Machine-learning estimates, not calculations

Task: estimate the ML-HSE06 result for a Mg–Te defect pair (Mg$_{\mathrm{Zn}}$–Te$_{\mathrm{O}}$) in indium gallium zinc oxide [P2/m] (alloy in an ordered configuration).
Answer: E$_{bind}$ (positive means attraction) for E$_F$ at midgap -0.06 eV

Q: What does ML-predicted HSE06 give for Ba on Si's site next to S on C's site in 4H-SiC [P63mc]?
A: The E$_{bind}$ (positive means attraction) for Ba$_{\mathrm{Si}}$[0] + S$_{\mathrm{C}}$[2+] → (Ba$_{\mathrm{Si}}$–S$_{\mathrm{C}}$)[2+] is 1.09 eV.

Task: estimate the estimated HSE06 result for a Ga–vacancy defect pair (Ga$_{\mathrm{N}}$–V$_{\mathrm{N}}$) in wurtzite aluminium nitride [P6$_3$mc].
Answer: E$_{bind}$ (positive means attraction) for Ga$_{\mathrm{N}}$[+] + V$_{\mathrm{N}}$[+] → (Ga$_{\mathrm{N}}$–V$_{\mathrm{N}}$)[2+] 0.72 eV

Q: What does estimated HSE06 give for a F–O defect pair (F$_{\mathrm{N}}$–O$_{\mathrm{i}}$) in wurtzite gallium mononitride?
A: The E$_{bind}$ (positive means attraction) for F$_{\mathrm{N}}$[2+] + O$_{\mathrm{i}}$[0] → (F$_{\mathrm{N}}$–O$_{\mathrm{i}}$)[2+] is 0.68 eV.

Q: What does estimated HSE06 give for O on P's site next to a vacancy of In in zinc-blende InP [F-43m]?
A: The E$_{bind}$ (positive means attraction) for O$_{\mathrm{P}}$[+] + V$_{\mathrm{In}}$[2−] → (O$_{\mathrm{P}}$–V$_{\mathrm{In}}$)[−] is 1.75 eV.

Q: What does estimated HSE06 give for a N–vacancy defect pair (N$_{\mathrm{O}}$–V$_{\mathrm{Hf}}$) in monoclinic hafnium(IV) oxide?
A: The E$_{bind}$ (positive means attraction) for N$_{\mathrm{O}}$[3+] + V$_{\mathrm{Hf}}$[0] → (N$_{\mathrm{O}}$–V$_{\mathrm{Hf}}$)[3+] is 5.97 eV.

Task: estimate the estimated HSE06 result for Mg on Si's site next to interstitial F in zinc-blende SiGe [F-43m] (an ordered alloy).
Answer: E$_{bind}$ (positive means attraction) for Mg$_{\mathrm{Si}}$[2−] + F$_{\mathrm{i}}$[−] → (Mg$_{\mathrm{Si}}$–F$_{\mathrm{i}}$)[3−] -0.26 eV

Task: estimate the estimated HSE06 result for a Fe–Ga defect pair (Fe$_{\mathrm{Ga}}$–Ga$_{\mathrm{As}}$) in zincblende gallium monoarsenide [F$\bar{4}$3m].
Answer: E$_{bind}$ (positive means attraction) for Fe$_{\mathrm{Ga}}$[−] + Ga$_{\mathrm{As}}$[−] → (Fe$_{\mathrm{Ga}}$–Ga$_{\mathrm{As}}$)[2−] 0.27 eV

Task: estimate the ML-HSE06 result for a H–Li defect pair (H$_{\mathrm{i}}$–Li$_{\mathrm{i}}$) in α-quartz silicon(IV) oxide [P3$_2$21].
Answer: E$_{bind}$ (positive means attraction) for H$_{\mathrm{i}}$[−] + Li$_{\mathrm{i}}$[+] → (H$_{\mathrm{i}}$–Li$_{\mathrm{i}}$)[0] 1.91 eV

Task: estimate the surrogate HSE06 result for a C–Cl defect pair (C$_{\mathrm{O}}$–Cl$_{\mathrm{i}}$) in hexagonal lanthanum sesquioxide.
Answer: E$_{bind}$ (positive means attraction) for C$_{\mathrm{O}}$[4+] + Cl$_{\mathrm{i}}$[+] → (C$_{\mathrm{O}}$–Cl$_{\mathrm{i}}$)[5+] 1.67 eV

Q: What does ML-HSE06 give for Ag on Si's site next to Nb on Hf's site in HfSiO4 [I41/amd]?
A: The E$_{bind}$ (positive means attraction) for Ag$_{\mathrm{Si}}$[3−] + Nb$_{\mathrm{Hf}}$[−] → (Ag$_{\mathrm{Si}}$–Nb$_{\mathrm{Hf}}$)[4−] is -0.64 eV.

Task: estimate the ML-predicted HSE06 result for an Y–F defect pair (Y$_{\mathrm{Hf}}$–F$_{\mathrm{i}}$) in hafnium zirconate [Pc] (alloy in an ordered configuration).
Answer: E$_{bind}$ (positive means attraction) for E$_F$ at the CBM 0.22 eV

Task: estimate the surrogate HSE06 result for a F–Hf defect pair (F$_{\mathrm{Te}}$–Hf$_{\mathrm{Zn}}$) in sphalerite zinc telluride.
Answer: E$_{bind}$ (positive means attraction) for neutral defects 1.35 eV

Q: What does surrogate HSE06 give for a Sc–Zr defect pair (Sc$_{\mathrm{Al}}$–Zr$_{\mathrm{Al}}$) in zincblende aluminium arsenide?
A: The E$_{bind}$ (positive means attraction) for Sc$_{\mathrm{Al}}$[0] + Zr$_{\mathrm{Al}}$[+] → (Sc$_{\mathrm{Al}}$–Zr$_{\mathrm{Al}}$)[+] is 0.08 eV.

Task: estimate the surrogate HSE06 result for a Co–Fe defect pair (Co$_{\mathrm{i}}$–Fe$_{\mathrm{i}}$) in diamond-cubic germanium.
Answer: E$_{bind}$ (positive means attraction) for Co$_{\mathrm{i}}$[+] + Fe$_{\mathrm{i}}$[0] → (Co$_{\mathrm{i}}$–Fe$_{\mathrm{i}}$)[+] 0.26 eV

Task: estimate the ML-estimated HSE06 result for a Ga–Na defect pair (Ga$_{\mathrm{Mo}}$–Na$_{\mathrm{i}}$) in molybdenite (moly disulfide) [P6$_3$/mmc].
Answer: E$_{bind}$ (positive means attraction) for Ga$_{\mathrm{Mo}}$[−] + Na$_{\mathrm{i}}$[+] → (Ga$_{\mathrm{Mo}}$–Na$_{\mathrm{i}}$)[0] 0.6 eV

Task: estimate the ML-HSE06 result for Cl on O's site next to Nb on Zr's site in monoclinic ZrO2 [P21/c].
Answer: E$_{bind}$ (positive means attraction) for Cl$_{\mathrm{O}}$[+] + Nb$_{\mathrm{Zr}}$[0] → (Cl$_{\mathrm{O}}$–Nb$_{\mathrm{Zr}}$)[+] 0.29 eV

Q: What does ML-predicted HSE06 give for a Mg–Li defect pair (Mg$_{\mathrm{In}}$–Li$_{\mathrm{i}}$) in c-diindium trioxide?
A: The E$_{bind}$ (positive means attraction) for Mg$_{\mathrm{In}}$[−] + Li$_{\mathrm{i}}$[+] → (Mg$_{\mathrm{In}}$–Li$_{\mathrm{i}}$)[0] is 0.64 eV.

Q: What does ML-HSE06 give for an In–Mo defect pair (In$_{\mathrm{Si}}$–Mo$_{\mathrm{Si}}$) in sinoite (disilicon dinitride oxide)?
A: The E$_{bind}$ (positive means attraction) for E$_F$ at the VBM is 0.54 eV.

Q: What does surrogate HSE06 give for a Mg–Sc defect pair (Mg$_{\mathrm{Be}}$–Sc$_{\mathrm{Be}}$) in bromellite (beryllium monoxide)?
A: The E$_{bind}$ (positive means attraction) for Mg$_{\mathrm{Be}}$[0] + Sc$_{\mathrm{Be}}$[−] → (Mg$_{\mathrm{Be}}$–Sc$_{\mathrm{Be}}$)[−] is 0.79 eV.

Q: What does ML-HSE06 give for a Sc–C defect pair (Sc$_{\mathrm{C}}$–C$_{\mathrm{i}}$) in diamond (carbon)?
A: The E$_{bind}$ (positive means attraction) for Sc$_{\mathrm{C}}$[+] + C$_{\mathrm{i}}$[+] → (Sc$_{\mathrm{C}}$–C$_{\mathrm{i}}$)[2+] is 4.96 eV.

Task: estimate the ML-estimated HSE06 result for an Y–F defect pair (Y$_{\mathrm{Al}}$–F$_{\mathrm{i}}$) in alpha-aluminum(III) oxide [R$\bar{3}$c].
Answer: E$_{bind}$ (positive means attraction) for Y$_{\mathrm{Al}}$[0] + F$_{\mathrm{i}}$[0] → (Y$_{\mathrm{Al}}$–F$_{\mathrm{i}}$)[0] 0.72 eV

Q: What does surrogate HSE06 give for an As–Mn defect pair (As$_{\mathrm{Zr}}$–Mn$_{\mathrm{Zr}}$) in zircon (ZrSiO$_4$)?
A: The E$_{bind}$ (positive means attraction) for neutral defects is 1.8 eV.

Task: estimate the estimated HSE06 result for Sb on Si's site next to interstitial O in beta-Si3N4 [P63/m].
Answer: E$_{bind}$ (positive means attraction) for Sb$_{\mathrm{Si}}$[+] + O$_{\mathrm{i}}$[2−] → (Sb$_{\mathrm{Si}}$–O$_{\mathrm{i}}$)[−] 2.05 eV